Machine-learning estimates for materials that may not exist (not first-principles results):

Crystal	Space group	Theory	CB spin splitting [meV]
BaGaPO	#2	ML-r²SCAN + SOC	0.0
SrCaMgTe$_3$	#63	ML-r²SCAN + SOC	0.0